The numbers that follow are not calculations or measurements: all are machine-learned estimates of what the specified method would give. Some random noise has been added.

What does ML-estimated HSE06 give for the incremental interstitial binding energy of the Ag interstitial attached to a single Mg4V defect in silicon (remark: all defects neutral)? 3.2 eV.
For the incremental interstitial binding energy of a complex of one vacancy and four Sn on adjoining lattice sites in Si (Fd-3m) with Al at an interstitial site attached (remark: all defects neutral), ML-estimated HSE06 yields 2.39 eV.
Note on Ti on a host lattice site and C at an interstitial site in adjacent positions in the Ge lattice: complex binding energy (sum of the two neutral formation energies minus that of the neutral pair) with ML-estimated HSE06 is about 2.2 eV.
ML-estimated HSE06 | the ZnCV cluster in Ge | total binding energy (neutral cluster relative to all its separate neutral parts, positive if bound) | 0.8 eV
Density functional theory with ML-estimated HSE06 puts the neutral-pair binding energy for a pair of adjacent defects in SiGe (F-43m) comprising B on the Ge sublattice and interstitial Cr at 1.15 eV.
Estimated attachment energy (one extra neutral interstitial joining a neutral cluster, positive if bound) for a single SV defect in germanium with an interstitial Ti atom attached (ML-estimated HSE06): 2.88 eV.
Method: ML-estimated HSE06; property: interstitial detachment energy (cost of moving the added interstitial far from the cluster, all species neutral); structure: interstitial W added to the vacancy-dopant cluster Sn4V in Si (Fd-3m); value: 2.32 eV.
If ML-estimated HSE06 is used for Ge with S on the Ge sublattice sitting right next to N on a host lattice site, the resulting complex binding energy (sum of the two neutral formation energies minus that of the neutral pair) is about 2.0 eV.
